Estimated by a model fitted to DFT

Task: estimate the ML-estimated HSE06 result for an Al_Zn substitution next to As replacing a Zn atom in wurtzite ZnO (P63mc).
Answer: binding energy with pair and constituents neutral -0.44 eV